The numbers that follow are not calculations or measurements: all are machine-learned estimates of what the specified method would give. Some random noise has been added.

In the ML-predicted hybrid DFT (HSE06) description of a defect pair in 1L-WS2 with Sb occupying one S site next to an extra Nb atom on the monolayer (remark: all defects neutral), the binding energy is 1.2 eV.
Entry for a vacancy on the O sublattice adjacent to a C-on-O substitution (V_O–C_O) in hexagonal La2O3 (P-3m1): ML-predicted hybrid DFT (HSE06) binding energy (positive if they attract) (between neutral defects) = 3.6 eV.
If you need the binding energy (positive if they attract) (between neutral defects) for a vacancy of Si next to Sb on Si's site in 3C-SiC (F-43m), ML-predicted hybrid DFT (HSE06) gives 2.2 eV.
The ML-predicted hybrid DFT (HSE06) prediction for the complex binding energy (neutral defects, energy released on pairing) of the Pt_i-Br_P complex in 3C-GaP is 1.00 eV.
The ML-predicted hybrid DFT (HSE06) binding energy for neutral pair from neutral constituents (energy cost of separating the pair) for the (Co_B + Sc_i) complex in BN (F-43m, No. 216) is about 5.0 eV.
The binding energy E$_b$ (> 0 is attractive) for neutral defects for the Ru-vacancy pair (Ru$_\text{i}$–Vac$_\text{O}$) in cuprite Cu$_2$O, according to ML-predicted hybrid DFT (HSE06), is 1.5 eV.
ML-predicted hybrid DFT (HSE06) binding energy of the complex (neutral defects, energy released on pairing) for interstitial Cr complexed with interstitial Zr (Cr_i–Zr_i) in m-HfO2: 0.7 eV.
The complex binding energy (neutral pair from neutral constituents, energy released on pairing) obtained with ML-predicted hybrid DFT (HSE06) for a Pt_Ti-Cr_i pair in rutile TiO2 (P42/mnm, #136) is 2.2 eV.
Property: complex binding energy for neutral pair from neutral constituents (energy cost of separating the pair); system: a vanadium interstitial paired with C on the As site in zincblende GaAs (#216); ML-predicted hybrid DFT (HSE06) value: 1.9 eV.
The ML-predicted hybrid DFT (HSE06) number for the association energy (> 0 is attractive) for neutral defects of P on In's site next to interstitial C in CuAu-I ordered InGaAs2 (P-4m2, an ordered alloy) is 2.2 eV.
We consider the F-Co pair (F_O–Co_i) in fluorite ceria, for which the ML-predicted hybrid DFT (HSE06) association energy for neutral pair from neutral constituents (positive means attraction) is 0.3 eV.
When Br on As's site next to Sn on Ga's site in CuAu-I ordered InGaAs2 (an ordered alloy) is treated with ML-predicted hybrid DFT (HSE06), the pair binding energy (neutral defects, energy cost of separating the pair) is 0.1 eV.
As for interstitial Mn next to interstitial Pd in h-BN (P63/mmc), the binding energy for neutral defects (positive means attraction) with ML-predicted hybrid DFT (HSE06) comes out at 1.6 eV.
For the Mg–Ga complex (Mg_La–Ga_La) in hexagonal lanthana, the E_bind for neutral pair from neutral constituents (energy cost of separating the pair) expected from ML-predicted hybrid DFT (HSE06) is about 1.1 eV.
Applied to substitutional Te on the O site neighboring the In vacancy in bixbyite In2O3 (No. 206), ML-predicted hybrid DFT (HSE06) gives the association energy for neutral defects (energy cost of separating the pair) as 6.7 eV.
